Estimates for ideal, clean interfaces

## tetragonal TiH2(101) on an orthorhombic Zn2PN3(100) substrate
ML-predicted r2SCAN+rVV10 results
remark: this method failed a lab check: work of separation
work of separation W_sep: 1.53 J m⁻²

## Fm-3m PrH2(111) on P63/m Nb3S4(10-10)
ML-predicted r2SCAN+rVV10 results
work of separation W_sep: 1.66 J m⁻²

## tetragonal NbIr(100) on a cubic Co2FeSi(111) substrate
ML-predicted r2SCAN+rVV10 results
work of separation W_sep: 4.88 J m⁻²

## P6/mmm YB2(11-20) on P63/mmc PtSn(10-11)
ML-predicted r2SCAN+rVV10 results
work of separation W_sep: 2.98 J m⁻²